Within ML-r2SCAN, Pd2ReV [P4/mmm, #123] is found to have an E_coh with spin-orbit coupling of 5.11 eV per atom.

Within ML-r2SCAN, Fe6HfP2Si4 [Immm, #71] is found to have an E_coh with spin-orbit coupling of 4.94 eV per atom.

Cu6Ge2NbV3 [Cm, #8] was studied in ML-r2SCAN, where its E_coh with spin-orbit coupling equals 4.36 eV per atom.

Within ML-r2SCAN, Zr4Al3CdInPt2 [Pmm2] is found to have an E_coh with spin-orbit coupling of 5.04 eV per atom.

Within ML-r2SCAN, Pt6ScZn [P4/mmm, #123] is found to have an E_coh with spin-orbit coupling of 5.29 eV per atom.

Within ML-r2SCAN, CrCuPt2 [Ama2, #40] is found to have an E_coh with spin-orbit coupling of 4.71 eV per atom.

I2InNa [P4/mmm, #123] was studied in ML-r2SCAN+rVV10, where its E_coh with spin-orbit coupling equals 2.43 eV per atom.

Within ML-r2SCAN, Ag7Bi2CaP2 [C2/m, #12] is found to have an E_coh with spin-orbit coupling of 2.84 eV per atom.

Ga3CuSb3Au [Cc] was studied in ML-r2SCAN, where its E_coh with spin-orbit coupling equals 2.98 eV per atom.

Within ML-r2SCAN, CoIn8Sn2 [C2/m, #12] is found to have an E_coh with spin-orbit coupling of 2.52 eV per atom.

Within ML-r2SCAN, AlFe5Ta3TiZr3 [P3m1, #156] is found to have an E_coh with spin-orbit coupling of 5.59 eV per atom.

Within ML-r2SCAN+rVV10, KMgScTe3 [P2_1/m, #11] is found to have an E_coh with spin-orbit coupling of 3.57 eV per atom.

Within ML-r2SCAN, Al3O5Rb [P1, #1] is found to have an E_coh with spin-orbit coupling of 5.95 eV per atom.

Within ML-r2SCAN+rVV10, Al2Cl6I2Th [R-3, #148] is found to have an E_coh with spin-orbit coupling of 3.85 eV per atom.

Within ML-r2SCAN, Al3MnY2 [R-3m, #166] is found to have an E_coh with spin-orbit coupling of 4.19 eV per atom.

Within ML-r2SCAN, Ba2AgNbO6 [Fm-3m] is found to have an E_coh with spin-orbit coupling of 5.48 eV per atom.